Estimated by a model fitted to DFT

## I4/mmm TiAl3(001) on R-3m RbLuS2(0001)
estimated r2SCAN+rVV10 results
remark: this method failed a lab check: work of separation
work of separation: 0.35 J/m²

## Cmcm SrSn(010) on Fm-3m Al(100)
estimated r2SCAN+rVV10 results
work of separation: 0.97 J/m²

## TcP3 (100)/YN (100) junction
estimated r2SCAN+rVV10 results
work of separation: 1.03 J/m²

## Sr(111) on Ta-ended TaN(0001) (tungsten carbide structure)
estimated r2SCAN+rVV10 results
remark: this method has passed no lab check, and failed one on pairs that react
work of separation: 2.3 J/m²

## Sr2GeSe4 (010)/CuGaTe2 (110) junction
estimated r2SCAN+rVV10 results
work of separation: 0.65 J/m²

## NbIr (110)/SrO2 (001) junction
estimated r2SCAN+rVV10 results
remark: this method failed a lab check: work of separation
work of separation: 4.77 J/m²

## CuSe2 (010)/LiF (100) junction
estimated r2SCAN+rVV10 results
remark: this method failed a lab check: work of separation
work of separation: 0.21 J/m²

## Mg(0001) on HfO2(110) (polar orthorhombic hafnia structure)
estimated r2SCAN+rVV10 results
remark: this method failed a lab check: a work of adhesion's change between two substrates
work of separation: 1.18 J/m²

## PdSb2 (111)/Mg (0001) junction
estimated r2SCAN+rVV10 results
work of separation: 1.93 J/m²

## P63/mmc Ho(10-10) on I4/mmm BaO2(110)
estimated r2SCAN+rVV10 results
remark: this method failed a lab check: work of separation
work of separation: 4.34 J/m²

## Cu (111)/Li2O (110) interface
estimated r2SCAN+rVV10 results
remark: this method failed a lab check: a work of adhesion's change between two substrates
work of separation: 1.19 J/m²

## ZrMo2 (110)/Hf2Te (001) junction
estimated r2SCAN+rVV10 results
work of separation: 2.55 J/m²

## Lu2WO6 (001)/In2O3 (110) junction
estimated r2SCAN+rVV10 results
work of separation: 2.58 J/m²

## R-3m Y2C(10-14) on Cmcm Hf3AlN(001)
estimated r2SCAN+rVV10 results
work of separation: 2.02 J/m²

## Cr5B3 (112)/Mo5Ge3 (110) junction
estimated r2SCAN+rVV10 results
work of separation: 4.75 J/m²

## TiB (001)/V3Sb (100) junction
estimated r2SCAN+rVV10 results
work of separation: 4.47 J/m²

## Pmmn RuB2(110) on P63/mmc ZrNi3(10-11)
estimated r2SCAN+rVV10 results
work of separation: 4.75 J/m²

## Ti3AlN (100)/ScAl3 (111) junction
estimated r2SCAN+rVV10 results
work of separation: 2.5 J/m²

## Fe2B (001)/triclinic HfZrO4 (001) [baddeleyite (001)] junction
estimated r2SCAN+rVV10 results
remark: this method failed a lab check: work of separation
work of separation: 2.29 J/m²

## Fd-3m ZrW2(110) on Cmcm ScGe2(010)
estimated r2SCAN+rVV10 results
work of separation: 4.23 J/m²

## PtF4 (010)/BaNiO3 (10-10) junction
estimated r2SCAN+rVV10 results
work of separation: 1.1 J/m²

## YPt2 (111)/ScGe (001) junction
estimated r2SCAN+rVV10 results
work of separation: 2.95 J/m²

## Co2AlSi2 (01-11)/LaMg2 (100) junction
estimated r2SCAN+rVV10 results
work of separation: 2.43 J/m²

## Pd4S (110)/LiCoO2 (0001) junction
estimated r2SCAN+rVV10 results
remark: this method failed a lab check: work of separation
work of separation: 1.32 J/m²

## Pm-3m HoRh(100) on Fm-3m RbBr(110)
estimated r2SCAN+rVV10 results
remark: this method failed a lab check: work of separation
work of separation: 0.58 J/m²

## NbGa3 (001)/Ho (10-10) junction
estimated r2SCAN+rVV10 results
work of separation: 3.13 J/m²

## PbZrO3 (001)/BaZnOS (010) junction
estimated r2SCAN+rVV10 results
work of separation: 0.73 J/m²

## Fm-3m NbN(100) on Fddd TiGe2(111)
estimated r2SCAN+rVV10 results
work of separation: 1.51 J/m²

## Pa-3 PdAs2(110) on Pm-3n V3Si(110)
estimated r2SCAN+rVV10 results
work of separation: 4.36 J/m²

## Cr (100)/tetragonal ZrO2 (001) junction
estimated r2SCAN+rVV10 results
remark: this method failed a lab check: work of separation
work of separation: 1.63 J/m²

## V3Sb (111)/MnPS3 (001) junction
estimated r2SCAN+rVV10 results
remark: this method failed a lab check: work of separation
work of separation: 2.48 J/m²

## F-43m BeSe(110) on F-43m ErAuSn(110)
estimated r2SCAN+rVV10 results
work of separation: 1.03 J/m²